Surrogate-model predictions.

ML-r2SCAN+rVV10 predicts that amorphous Si74Zn16Al10 oxide (remark: a learned potential made the glass) has a cation coordination number (mean) of 3.97.
ML-r2SCAN gives Ge2Ir2LaMg (P-3m1) a density of states at the Fermi energy of 0.479 per eV per atom.
ML-r2SCAN+rVV10 gives the Td-WTe2(001)/cubic zinc diselenide (110) interface, fit 2 a dipole potential step across the interface of -0.27 eV.
ML-r2SCAN predicts that La2Pd4Al3Ge (P-4m2) has a figure of merit ρλ along the optimal transport axis of 11.0 ×10⁻¹⁶ Ω m².
ML-r2SCAN predicts that Li18O36ReTa17 (Cm) has a mean longitudinal optical phonon energy of 64.5 meV.
ML-r2SCAN+rVV10 shifted to the HSE06 gap gives Cl6KLaTl2 (R-3) an Abbe value of 31.2.
ML-r2SCAN predicts that B9La7Os4 (I4/mmm) has a Debye temperature TD of 290 K.
ML-HSE06 + SOC predicts that the junction between In0.25Ga0.75As0.6875Sb0.3125 and MgS1−xTex (x = 0.375) on a (001) GaSb substrate has a predicted bandgap of MgS0.625Te0.375 of 2.71 eV.